Learned estimates of DFT results for known or invented materials (not first-principles results):

[ML-DFT (r2SCAN)] monoclinic CuSnO3 [C2/m, #12]: mean lattice thermal conductivity with one isotope of each element at 300 K by the Boltzmann equation in r2SCAN = 14.8 W/(m K)